Estimated by a model fitted to DFT

diamond (carbon), silicon–tellurium defect pair (Si_C–Te_C) by ML-HSE => pair binding energy (energy cost of separating the pair) for Fermi energy at the valence band edge -1.25 eV
monoclinic ZrO2 [P21/c], Se on O's site next to interstitial H by ML-estimated HSE => pair binding energy (energy cost of separating the pair) for neutral defects 0.34 eV
cubic boron arsenide [F-43m, #216], indium–sulfur defect pair (In_B–S_As) by estimated HSE (remark: shallow levels aren't counted) => transition level ε(+1/-1) measured from the VBM 1.61 eV
monoclinic HfO2 [P21/c], interstitial Cr next to interstitial F by ML-HSE => pair binding energy (energy cost of separating the pair) for Cr_i^{×} + F_i′ -> (Cr_i-F_i)′ 0.33 eV
zircon-type hafnium silicate, aluminum–arsenic defect pair (Al_Hf–As_Hf) by estimated HSE => pair binding energy (energy cost of separating the pair) for Al_Hf′ + As_Hf^{•} -> (Al_Hf-As_Hf)^{×} 0.51 eV
A-lanthanum oxide, phosphorus–lithium defect pair (P_La–Li_i) by estimated HSE => pair binding energy (energy cost of separating the pair) for P_La^{••} + Li_i^{•} -> (P_La-Li_i)^{•••} 0.34 eV
germanium-I, aluminum–chlorine defect pair (Al_Ge–Cl_Ge) by ML-predicted HSE => pair binding energy (energy cost of separating the pair) for Al_Ge′ + Cl_Ge^{•} -> (Al_Ge-Cl_Ge)^{×} 1.25 eV
CaF2 [Fm-3m], Sn migration by the interstitial mechanism, fluorite-type, charge +4 by estimated r²SCAN => migration barrier 2.7 eV
ZrSiO4 [I41/amd], Be on Zr's site next to Zn on Zr's site by surrogate HSE => pair binding energy (energy cost of separating the pair) for Be_Zr^{×} + Zn_Zr′ -> (Be_Zr-Zn_Zr)′ 1.07 eV
monoclinic gallium oxide, molybdenum–lithium defect pair (Mo_Ga–Li_i) by ML-predicted HSE => pair binding energy (energy cost of separating the pair) for neutral defects 0.08 eV
c-silicon, gold–cobalt defect pair (Au_Si–Co_i) by surrogate HSE (remark: shallow levels aren't counted) => transition level ε(+1/0) measured from the VBM 0.3 eV
corundum alumina, Ta_i diffusion, charge state 0 by ML-r²SCAN => migration barrier 2.22 eV
zinc-blende gallium arsenide, Cu_i diffusion, charge state +2 by estimated r²SCAN => migration barrier 0.39 eV
monoclinic HZO (HfZrO4) [Pc, #7], antimony–vacancy defect pair (Sb_Hf–V_O), ordered mixed crystal by estimated HSE (remark: shallow levels aren't counted) => transition level ε(+1/-1) measured from the VBM 4.19 eV
zinc-blende ZnS [F-43m, #216], vacancy–beryllium defect pair (V_S–Be_i) by estimated HSE (remark: shallow levels aren't counted) => transition level ε(+2/0) measured from the VBM 2.07 eV
2H-tungsten diselenide [P6_3/mmc, #194], calcium–chlorine defect pair (Ca_W–Cl_Se) by surrogate HSE (remark: shallow levels aren't counted) => transition level ε(-1/-2) measured down from the CBM 0.66 eV